Surrogate-model predictions

TaO2 (100) [P4_2/mnm]/LaPd3 (100) [Pm-3m] by ML-r2SCAN+rVV10 -> interface separation energy 1.36 J/m^2
Pm-3m LaPb3(110) on Fm-3m Rh(100) by ML-r2SCAN+rVV10 -> interface separation energy 2.98 J/m^2
TiSi2 (001) [Fddd]/BeS (110) [F-43m] by ML-r2SCAN+rVV10 (remark: this method failed a lab check: work of separation) -> interface separation energy 0.83 J/m^2
YbSi2 (11-20) [P6/mmm]/Hf5Al3N (0001) [P6_3/mcm] by ML-r2SCAN+rVV10 -> interface separation energy 3.04 J/m^2
P21/m MoTe2(001) on R-3m CuRhO2(10-11) by ML-r2SCAN+rVV10 (remark: this method failed a lab check: work of separation) -> interface separation energy 0.56 J/m^2
Co2MnGe (110) [Fm-3m]/Th (110) [Fm-3m] by ML-r2SCAN+rVV10 -> interface separation energy 3.21 J/m^2
MnPd (101) [P4/mmm]/LaPt2 (110) [Fd-3m] by ML-r2SCAN+rVV10 -> interface separation energy 3.22 J/m^2
Pt (100) [Fm-3m]/TiO2 (101) [I4_1/amd] by ML-r2SCAN+rVV10 (remark: this method failed a lab check: work of separation) -> interface separation energy 1.02 J/m^2